Estimated by a model fitted to DFT

tetragonal WSi2(001)/tetragonal Sr2Nb5O9(001) interface / ML-estimated r2SCAN+rVV10 / work of separation W_sep: 1.5 J/m²